These calculated values have been blurred a little, so none is exact.

With the approximate r2SCAN functional, the energy of segregation to the interface from within Si$_{0.75}$Ge$_{0.25}$ for B substituting for Ge or Si at the Si/Si$_{0.75}$Ge$_{0.25}$(001) interface (areal density 1.66 × 10¹⁴ cm⁻²) (remark: the alloy is an ordered stand-in) works out to about -0.02 eV.
For the $\mathrm{H_{i}}$–$\mathrm{Ga_{Si}}$ complex in alpha-quartz SiO$_{2}$ (P3$_{2}$21), we find the approximate HSE06 E$_{b}$ (energy released on pairing) for Fermi level at the conduction band minimum to be about -0.7 eV.
We consider the $\mathrm{Hf_{La}}$–$\mathrm{F_{O}}$ complex in hexagonal La$_{2}$O$_{3}$ (P$\bar{3}$m1), for which the approximate HSE06 E$_{b}$ (energy released on pairing) for $\mathrm{F_{O}}$′ + $\mathrm{Hf_{La}}$′ → ($\mathrm{F_{O}}$-$\mathrm{Hf_{La}}$)′′ is about 0.20 eV.
With approximate PBE0, the (2-/3-) charge transition level above the VBM for the $\mathrm{Y_{Zr}}$–$\mathrm{C_{O}}$ complex in ordered Hf$_{0.5}$Zr$_{0.5}$O$_{2}$ (Pc, chemically ordered alloy) is about 3.96 eV.
Density functional theory with approximate HSE06 with spin–orbit coupling puts the shift in the Schottky barrier for electrons for Sb_Si at the a-Ti$_{0.62}$(Si,Ge)0.38/Si$_{0.5}$Ge$_{0.5}$ contact (sample 2, plane 2, site 3, neighbors: 1 Ti, 2 Ge, 2 Si) at about 0.1 eV.
In the case of BaSi on Si(001), with segregated Sb (remark: this method failed its lab check), the E$_{c}$ − E$_{F}$ at the interface from approximate r2SCAN with HSE06 band edges is about 0.6 eV.
Using approximate r2SCAN, we find that the upper limit on E$_{mig}$ for 3D diffusion for interstitial nickel diffusion in bulk 2H-WSe$_{2}$ (net charge 0) is about 2.49 eV.
At the approximate r2SCAN with HSE06 band edges level, the E$_{F}$ − E$_{v}$ at the interface for the CoGa$_{3}$/diamond(110) contact (remark: this method failed its lab check) is about 1.3 eV.
Within approximate r2SCAN, the upper limit on E$_{mig}$ for 3D diffusion for Sn migration by the interstitial mechanism in GeO2 (P42/mnm, rutile, charge +4) comes to about 2.61 eV.
With the approximate r2SCAN functional, the lowest energy found at a separation of 3.69 Å relative to the nearest-neighbor pair (charge state 0) for the $\mathrm{La_{Zr}}$–$\mathrm{F_{O}}$ complex in ordered Hf$_{0.5}$Zr$_{0.5}$O$_{2}$ (Pc, chemically ordered alloy) works out to about 0.2 eV.
